At the ML-r2SCAN+rVV10 level, NbTaNa2Te4 (space group P-6m2) shows a ΔE to next CB of 0.48 eV.

At the ML-r2SCAN with spin–orbit coupling level, C21H48B3NaPd (space group P1) shows an energy separation of the spin-split valence bands of 11.45 meV.

According to ML-r2SCAN+rVV10 shifted to the HSE06 gap, RbCsB2Br8 (space group P-3) has an estimated excess of the optical onset over the energy gap of 0.144 eV.

At the ML-r2SCAN+rVV10 level, CuZn3Ba10 (space group Fmmm) shows a μ_0M_s of 0.013 T.